Machine-learning estimates, not calculations

film of rhombohedral BaTiF6(11-20) on cubic RuSi(100) / estimated r2SCAN+rVV10 / ideal work of separation (W_sep) 0.49 J m⁻²
Pm-3n Nb3Te(110) on R-3c NdAlO3(01-12) / estimated r2SCAN+rVV10 (remark: this method failed a lab check: work of separation) / ideal work of separation (W_sep) 2.03 J m⁻²
film of tetragonal MnIr(101) on tetragonal TiH2(101) / estimated r2SCAN+rVV10 / ideal work of separation (W_sep) 3.18 J m⁻²
film of pyrite-type PdAs2(110) on tetragonal GeO2(100) / estimated r2SCAN+rVV10 (remark: this method failed a lab check: work of separation) / ideal work of separation (W_sep) 0.55 J m⁻²
Ni(111) coating on Sc-ended ScB2(0001) / estimated r2SCAN+rVV10 (remark: this method has passed no lab check, and failed one on pairs that react) / separation work 4.52 J m⁻²
film of cubic FeRh(110) on cubic YPd3(100) / estimated r2SCAN+rVV10 / ideal work of separation (W_sep) 3.57 J m⁻²
Pbam Ru5Si3(010) on Fm-3m Co2FeGa(111) / estimated r2SCAN+rVV10 / ideal work of separation (W_sep) 4.78 J m⁻²
film of cubic Laves phase MgCu2(111) on trigonal AlPO4(0001) / estimated r2SCAN+rVV10 (remark: this method failed a lab check: work of separation) / ideal work of separation (W_sep) 2.2 J m⁻²
film of tetragonal Pd4Se(001) on cubic GaP(100) / estimated r2SCAN+rVV10 (remark: this method failed a lab check: work of separation) / ideal work of separation (W_sep) 3.57 J m⁻²
film of tetragonal WSi2(101) on cubic ZnSe2(110) / estimated r2SCAN+rVV10 (remark: this method failed a lab check: work of separation) / ideal work of separation (W_sep) 1.88 J m⁻²
film of cubic TiW(100) [bcc (100)] on rutile-type IrO2(101) / estimated r2SCAN+rVV10 / ideal work of separation (W_sep) 5.33 J m⁻²
film of bcc Cs(111) on hexagonal V2AlC(0001) / estimated r2SCAN+rVV10 / ideal work of separation (W_sep) 0.86 J m⁻²
P4/mmm TiAl(001) on I4/mmm Ca4As2O(001) / estimated r2SCAN+rVV10 (remark: this method failed a lab check: work of separation) / ideal work of separation (W_sep) 1.41 J m⁻²
Pm-3m SrHg(100) on P42/mnm GeO2(100) / estimated r2SCAN+rVV10 (remark: this method failed a lab check: work of separation) / ideal work of separation (W_sep) 2.29 J m⁻²
film of cubic AgBr(100) on tetragonal MgSiAs2(001) / estimated r2SCAN+rVV10 / ideal work of separation (W_sep) 0.77 J m⁻²
film of orthorhombic Sr3GeO(100) on cubic CuI(110) / estimated r2SCAN+rVV10 / ideal work of separation (W_sep) 1.19 J m⁻²
film of hexagonal MoC(11-20) on hexagonal K3As(0001) / estimated r2SCAN+rVV10 (remark: this method failed a lab check: work of separation) / ideal work of separation (W_sep) 1.3 J m⁻²
Fd-3m LaRu2(110) on P6/mmm ScB2(10-11) / estimated r2SCAN+rVV10 / ideal work of separation (W_sep) 3.7 J m⁻²
film of face-centered cubic Rh(100) on orthorhombic OsP2(101) / estimated r2SCAN+rVV10 (remark: this method failed a lab check: work of separation) / ideal work of separation (W_sep) 4.15 J m⁻²
film of cubic antiperovskite K3OI(100) on α-B6O(01-12) / estimated r2SCAN+rVV10 / ideal work of separation (W_sep) 2.41 J m⁻²
Pnma SrSnO3(010) on F-43m AlAs(100) / estimated r2SCAN+rVV10 / ideal work of separation (W_sep) 2.44 J m⁻²
Fd-3m YNi2(100) on Im-3m Li(110) / estimated r2SCAN+rVV10 / ideal work of separation (W_sep) 1.78 J m⁻²
Ta(110) coating on MoB2(01−12) / estimated r2SCAN+rVV10 (remark: this method has passed no lab check, and failed one on pairs that react) / separation work 5.16 J m⁻²
Pm-3n Nb3Sn(110) on C2/c LuNbO4(010) / estimated r2SCAN+rVV10 (remark: this method failed a lab check: work of separation) / ideal work of separation (W_sep) 1.6 J m⁻²